Machine-learning estimates, not calculations

We ran surrogate HSE06 hybrid DFT on a pair made of an iron interstitial and germanium at the aluminum position in α-alumina and found that its pairing energy for (Ge_{Al}-Fe_{i})[0] formed from Ge_{Al}[0] + Fe_{i}[0] (> 0 is attractive) is 1.17 eV.

When a pair made of zinc at the silicon position and arsenic at the silicon position in quartz (silica) (space group P3221) is calculated with ML-estimated HSE06 hybrid DFT, the pairing energy for (As_{Si}-Zn_{Si})[1-] formed from As_{Si}[1+] + Zn_{Si}[2-] (> 0 is attractive) is 2.43 eV.

When a pair made of manganese at the hafnium position and magnesium at the hafnium position in hafnium oxide (space group Pca21) is calculated with ML-estimated HSE06 hybrid DFT, the pairing energy for (Mg_{Hf}-Mn_{Hf})[1+] formed from Mg_{Hf}[0] + Mn_{Hf}[1+] (> 0 is attractive) is 0.77 eV.

We ran ML-HSE06 hybrid DFT on a pair made of tin at the aluminum position and oxygen at the nitrogen position in aluminum nitride and found that its pairing energy for Fermi level at the valence band maximum (> 0 is attractive) is -0.88 eV.

We ran surrogate HSE06 hybrid DFT on Mg on Si's site next to interstitial vanadium (V, which isn't a vacancy) in diamond cubic Si (space group Fd-3m) and found that its pairing energy for (Mg_{Si}-vanadium_{i})[1-] formed from Mg_{Si}[2-] + vanadium_{i}[1+] (> 0 is attractive) is 1.47 eV.

We ran estimated HSE06 hybrid DFT on a pair made of a gallium monovacancy and tungsten at the gallium position in monoclinic gallium oxide and found that its pairing energy for (W_{Ga}-V_{Ga})[1-] formed from W_{Ga}[2+] + V_{Ga}[3-] (> 0 is attractive) is 2.77 eV.

When a pair made of a chromium interstitial and titanium at the cerium position in cubic ceria is calculated with ML-predicted HSE06 hybrid DFT, the pairing energy for (Ti_{Ce}-Cr_{i})[4+] formed from Ti_{Ce}[0] + Cr_{i}[4+] (> 0 is attractive) is 1.12 eV.

We ran estimated HSE06 hybrid DFT on Ca on In's site next to Si on In's site in bixbyite In2O3 (space group Ia-3) and found that its pairing energy for (Ca_{In}-Si_{In})[2+] formed from Ca_{In}[1+] + Si_{In}[1+] (> 0 is attractive) is 0.77 eV.

When a pair made of tungsten at the indium position and arsenic at the indium position in indium phosphide is calculated with ML-HSE06 hybrid DFT, the pairing energy for (As_{In}-W_{In})[2+] formed from As_{In}[1+] + W_{In}[1+] (> 0 is attractive) is 0.23 eV.

We ran surrogate HSE06 hybrid DFT on a pair made of sulfur at the silicon position and nitrogen at the carbon position in 3C-silicon carbide (space group F-43m) and found that its pairing energy for (N_{C}-S_{Si})[1+] formed from N_{C}[1+] + S_{Si}[0] (> 0 is attractive) is 1.16 eV.

We ran ML-predicted HSE06 hybrid DFT on a pair made of tungsten at the hafnium position and aluminum at the hafnium position in HZO (space group Pc) (alloy with ordered site occupancy) and found that its pairing energy for (Al_{Hf}-W_{Hf})[3+] formed from Al_{Hf}[1+] + W_{Hf}[2+] (> 0 is attractive) is 0.12 eV.

We ran estimated HSE06 hybrid DFT on a pair made of a nitrogen monovacancy and potassium at the boron position in h-boron nitride and found that its pairing energy for Fermi level in the middle of the gap (> 0 is attractive) is 6.41 eV.

We ran ML-predicted HSE06 hybrid DFT on Y on Ga's site next to interstitial vanadium (V, which isn't a vacancy) in wurtzite GaN (space group P63mc) and found that its pairing energy for (Y_{Ga}-vanadium_{i})[0] formed from Y_{Ga}[0] + vanadium_{i}[0] (> 0 is attractive) is 0.39 eV.

We ran ML-HSE06 hybrid DFT on a pair made of manganese at the gallium position and a gallium antisite on the arsenic site in gallium arsenide and found that its pairing energy for Fermi level at the valence band maximum (> 0 is attractive) is 0.89 eV.

When Se on P's site next to Te on P's site in zinc-blende GaP (space group F-43m) is calculated with ML-predicted HSE06 hybrid DFT, the pairing energy for (Se_{P}-Te_{P})[2+] formed from Se_{P}[1+] + Te_{P}[1+] (> 0 is attractive) is -0.37 eV.

When Al on Zn's site next to Zn on O's site in wurtzite ZnO (space group P63mc) is calculated with ML-predicted HSE06 hybrid DFT, the pairing energy for (Al_{Zn}-Zn_{O})[3+] formed from Al_{Zn}[1+] + Zn_{O}[2+] (> 0 is attractive) is -1.06 eV.

When a pair made of hafnium at the zirconium position and calcium at the zirconium position in monoclinic zirconia is calculated with ML-predicted HSE06 hybrid DFT, the pairing energy for (Ca_{Zr}-Hf_{Zr})[2-] formed from Ca_{Zr}[2-] + Hf_{Zr}[0] (> 0 is attractive) is 0.02 eV.

We ran surrogate HSE06 hybrid DFT on a pair made of a nitrogen interstitial and phosphorus at a substitutional site in cubic diamond (carbon) and found that its pairing energy for neutral defects (> 0 is attractive) is 3.33 eV.

We ran surrogate HSE06 hybrid DFT on Se on O's site next to interstitial Co in rutile GeO2 (space group P42/mnm) and found that its pairing energy for (Se_{O}-Co_{i})[5+] formed from Se_{O}[2+] + Co_{i}[3+] (> 0 is attractive) is -0.98 eV.

We ran ML-predicted HSE06 hybrid DFT on a pair made of a lithium interstitial and a lithium interstitial in germanium and found that its pairing energy for (Li_{i}-Li_{i})[2+] formed from Li_{i}[1+] + Li_{i}[1+] (> 0 is attractive) is -0.24 eV.